Estimates, from a fitted model

# ML-estimated bandgap [electron-volts]; ML-estimated average volume per atom [Å³]; ML-estimated Debye θ [kelvins]
scandium potassium palladium selenide Sc0.06K1.94PdSe8, 1.5 27.9 164
zinc indium telluride ZnIn5Te8, 1.2 33.8 171
lithium thulium oxide LiTmO2 (R-3m, No. 166), 6.2 12.33 428
AlMnI4, 3.8 38.4 121
tin indium bismuth telluride Sn0.34In0.66Bi2Te4, 0.27 32.8 151
sodium strontium yttrium selenide Na3SrY5Se10, 2.6 26.4 239
Ba3CrPS7, 1.8 25.4 243
BSbSe4, 1.6 25.6 163
GaAgTe2O6, 3.6 14.46 266
NiH2S2, 1.8 13.14 311
silver gallium indium telluride AgGa0.6In0.4Te2, 1.1 30.9 170
K3Cd3Ag4As3Se14, 1.8 27.2 165
Cs6SBr4, 4.0 42.9 124
Pr3MoBr3O6, 2.8 17.48 280
BaTiIn2S6, 1.7 23.8 250
potassium lithium palladium oxide K0.066Li0.594PdO2, 1.0 11.04 355
AgGe1.5BiSb0.5S6 (P-1, No. 2), 1.6 23.0 213
Y2S0.95Se0.05O2, 4.5 16.39 459
Cu0.88Ag0.03Tl0.07InTe2, 1.0 30.0 188
Cs3Al3FeGe7Se21, 2.1 28.6 181
KGeI3, 1.8 40.4 128
Ca2Ga0.5Fe0.5OsO6, 1.2 11.48 482
Cu5Se4F2O12, 2.7 13.01 323
NaAlS2, 4.3 22.0 315
strontium silver rhenium oxide Sr2AgReO6, 1.8 13.86 282
SrCoSO (Cmcm, No. 63), 1.3 17.77 305
potassium calcium fluoride KCaF3, 10.9 16.75 419
Te0.9Mo0.1O3, 3.0 11.88 501
SrK2SiS4 (R3c, No. 161), 4.1 26.0 246
Y2TeS2, 2.4 28.1 251
holmium silver zinc sulfide Ho0.94Ag0.06ZnS3, 2.5 21.5 291
Sm3GdCuO7, 2.1 13.57 375